Estimated by a model fitted to DFT

Pm-3m RuAl(100) on R-3m MgAl2Se4(0001) by surrogate r²SCAN+rVV10 (remark: this method failed a lab check: work of separation) → ideal work of separation 1.63 J m⁻²
cubic CaTe(100) grown on cubic KBr(100) by surrogate r²SCAN+rVV10 → ideal work of separation 0.55 J m⁻²
face-centered cubic Ag(111) grown on fcc Pt(100) by surrogate r²SCAN+rVV10 → ideal work of separation 3.21 J m⁻²
tetragonal TiAl3(001) grown on hcp Lu(10-10) by surrogate r²SCAN+rVV10 → ideal work of separation 3.14 J m⁻²